Estimates, from a fitted model

# ML-estimated band gap [eV]; ML-estimated volume per atom [Å³]; ML-estimated formation energy [eV/atom]
CrSnRuO6 is 1.08 10.72 -1.73
AgSn0.8Pr0.2Se2 is 0.84 24.3 -0.53
K2TiZn2S4 is 2.25 23.5 -1.34
Cu3S2Br2 is 1.38 20.7 -0.38
SnAg3Ga3Se8 is 1.70 25.1 -0.50
RbBiSb2Te5 is 0.32 35.1 -0.33
BiH56C24Br9N4 is 2.45 11.32 -0.17
Tb4GaH2NO11 is 3.98 11.78 -2.69
Cd3N2 (cadmium nitride) is 0.41 15.48 0.25
TaAsO4 is 3.65 13.22 -2.32
NaMn0.7Cd0.3P is 0.85 20.3 -0.53
Eu3In4Zn3Ge3Se18 is 2.04 26.4 -0.96
AgO15 is 2.14 14.08 0.08
LaSbTe2O is 0.64 27.0 -1.57
KB3As2S10 is 2.75 22.2 -0.51
ZrPbSe3 is 0.95 26.4 -1.10
Ag2ZnSn0.76Ge0.24S4 [I-4] is 2.06 22.4 -0.49
Ta11(AgS15)2 is 0.97 20.4 -0.97
Cs2VAgS3.2Se0.8 is 1.69 31.2 -1.05
CdSiSb is 0.76 25.2 0.02
Zn2Cd3In2S8 is 2.69 23.4 -0.80
Sr5Ga2Se7S is 2.50 27.0 -1.80
As0.06P0.94 is 0.47 20.4 -0.03
Li0.5GePb1.61In0.14S4 is 2.05 24.0 -0.60
SrPd(AsO4)2 is 2.08 13.85 -1.63
orthorhombic Mg2YCrSe5 [Cmc21] is 1.33 22.4 -1.40
BiSe0.24S0.76I is 1.42 30.4 -0.39
YCrSeO6 is 2.98 11.54 -2.21
InCdSbO is 0.45 22.2 -0.73
Ca0.96Ba0.04SnO3 is 4.53 12.43 -2.62
Ni0.04O2.96ScTb is 5.15 12.30 -3.90
BiO6RbTi2 [P4mm] is 3.29 13.24 -2.64